Cu(110)/ML SnO junction
functional: ML-r²SCAN+rVV10 with HSE06 band edges
remark: this method failed a lab check
n-type Schottky barrier: 1.64 eV

Pnma YScO₃(110)/I4/mmm CsAuCl₃(100) heterointerface, fit 2
functional: ML-r²SCAN+rVV10 with HSE06 band edges
band offset VBM(YScO₃) − VBM(CsAuCl₃): -0.37 eV

a-Te–Ta–Nb–O (24.7 at.% Te, 6.1 at.% Ta, 1.3 at.% Nb and 67.9 at.% O)
functional: ML-r²SCAN with HSE06's shift
remark: a learned potential made the glass; this method failed a lab check
predicted Tauc bandgap E_g: 3.64 eV

amorphous SiO2/HfO2 with an oxide layer of 75% W and 25% Sr
functional: ML-r2SCAN
remark: a learned potential made the glass; this method failed a lab check; the HfO2 is largely crystalline
gate threshold voltage shift: -0.499 V

PtBi4 (space group I41/a), (001) surface
functional: ML-r²SCAN+rVV10
surface energy σ: 0.44 J/m2

Y8MnNi8Sn7 (space group F-43m)
functional: ML-HSE06
predicted E_gap: 0.00 eV

ordered Mg₀.₂₅Hg₀.₅Zn₀.₂₅Se (space group I4̄2m, no. 121)
functional: ML-HSE06 with spin-orbit coupling where it matters, averaged at 300 K, over all directions
average hole effective mass (HSE06): 0.72 m_e

VMg3 (space group Pm-3m)
functional: ML-r2SCAN
remark: without LO-TO splitting
highest phonon wavenumber at q = 0 (without LO–TO splitting): 301 cm-1

amorphous Sn44W27Al16Zn13 oxide
functional: ML-r2SCAN
remark: a learned potential made the glass
static dielectric constant: 12.7

Sc₃In/AlGaAs₂(110) Schottky contact
functional: ML-r²SCAN with HSE06 band edges
remark: this method failed a lab check
n-type Schottky barrier: 0.62 eV

Sc₆AsTe₃S₂ (space group C2/m, no. 12)
functional: ML-r2SCAN
compression modulus: 80 GPa

Zr₇TaO₁₆ (space group P1, no. 1), Ta–Zr exchange defect, charge: 0
functional: ML-r2SCAN
formation energy of a pair of neighbouring anti-site defects: -0.38 eV

junction between BaₓSr₁₋ₓHfO₃ (x = 0.5) and Ba₀.₅Pb₀.₅Zr₀.₅Sn₀.₅O₃ grown on Sr₀.₅Pb₀.₅Hf₀.₅Ti₀.₅O₃(001)
functional: an ML model of a dielectric-dependent hybrid+SOC
remark: this method failed a lab check
band offset CBM(Ba₀.₅Pb₀.₅Zr₀.₅Sn₀.₅O₃) − CBM(Ba₀.₅Sr₀.₅HfO₃): -0.93 eV

EuPt₂LaGe (space group P4/nmm, no. 129), (1 1 2) surface plane
functional: ML-RPBE
energy of carbon adsorption with the revised Perdew–Burke–Ernzerhof (RPBE) functional: 3.07 eV

ordered Sc₀.₁₂₅Al₀.₈₇₅N (space group Cm, no. 8), nitrogen antisite on the aluminum site (N_Al)
functional: ML-HSE06
remark: further charges may be stable
(0/-1) acceptor level above the valence band: 2.79 eV

SiC3H9F (space group P21/m)
functional: ML-r²SCAN+rVV10
electron effective mass: 0.77 m_e

Nb₃SnC (space group Cmcm, no. 63)
functional: ML-r2SCAN
compression modulus: 184 GPa

In0.25Ga0.75As/In0.0625Al0.4375Ga0.5As on In0.3125Ga0.6875As(001)
functional: ML-HSE06+SOC
remark: this method failed a lab check
band offset VBM(In₀.₂₅Ga₀.₇₅As) − VBM(In₀.₀₆₂₅Al₀.₄₃₇₅Ga₀.₅As): 0.18 eV

junction between In₀.₆₂₅Ga₀.₃₇₅As₀.₃₇₅P₀.₆₂₅ and In₀.₂₅Al₀.₇₅As₀.₇₅Sb₀.₂₅ grown on In₀.₄₃₇₅Ga₀.₅₆₂₅Sb(001)
functional: ML-HSE06+SOC
remark: this method failed a lab check
band offset CBM(In₀.₂₅Al₀.₇₅As₀.₇₅Sb₀.₂₅) − CBM(In₀.₆₂₅Ga₀.₃₇₅As₀.₃₇₅P₀.₆₂₅): 0.68 eV

Pt₂Sn₃/GaP(001) Schottky contact
functional: ML-r²SCAN with HSE06 band edges
remark: this method failed a lab check
n-type Schottky barrier: 1.35 eV

a-Si₀.₉P₀.₁O₂.₀₅/ML MoS₂ insulator-semiconductor interface
functional: ML-r²SCAN with hybrid band edges
remark: a learned potential made the glass; this method failed a lab check
band offset CBM(Si₀.₉P₀.₁O₂.₀₅) − CBM(MoS₂): 3.15 eV

Ag₂Mn₃V₃O₁₂ (space group C2/c, no. 15)
functional: ML-r²SCAN+rVV10
predicted E_gap: 0.17 eV

Ir2VSe4 (space group C2/m)
functional: ML-r2SCAN
shear modulus G: 56 GPa

C₁₃H₁₄N₂O₄ (space group P2₁, no. 4)
functional: ML-r²SCAN+rVV10
compression modulus: 13.5 GPa

CsTiMoO₄(AsO₄) (space group P3, no. 143)
functional: ML-r2SCAN
ion-clamped dielectric constant (r²SCAN): 3.16

Ag3PdIn4Te8 (space group P-4)
functional: ML-r²SCAN+rVV10
shear modulus G: 11.1 GPa

RbY(SO₄)₂ (space group P3̄, no. 147)
functional: ML-r²SCANh
predicted E_gap: 7.27 eV

Ba0.5Pb0.5SnO3/KTa0.75Nb0.25O3 on Sr0.5Ca0.5ZrO3(001)
functional: an ML model of a dielectric-dependent hybrid+SOC
remark: this method failed a lab check
band offset VBM(Ba₀.₅Pb₀.₅SnO₃) − VBM(KTa₀.₇₅Nb₀.₂₅O₃): 0.01 eV

junction between β-AlInₓGa₁₋ₓO₃ (x = 0.5) and β-Al₁.₂₅In₀.₂₅Ga₀.₅O₃ grown on β-Ga₂O₃(001)
functional: an ML model of a dielectric-dependent hybrid+SOC
remark: this method failed a lab check
band offset CBM(β-Al₁.₂₅In₀.₂₅Ga₀.₅O₃) − CBM(β-AlIn₀.₅Ga₀.₅O₃): 0.53 eV

LiMnO4 (space group Cmcm), (131) surface
functional: ML-RPBE
energy of hydrogen adsorption with the revised Perdew–Burke–Ernzerhof (RPBE) functional: -1.06 eV

TaNb6Rh2 (space group C2/m)
functional: ML-r2SCAN
predicted E_gap: 0.00 eV

ordered ZnCd₀.₅Hg₁.₅NiTe₄ (space group I4̄2m, no. 121)
functional: ML-r²SCAN+rVV10
shear modulus G: 16.1 GPa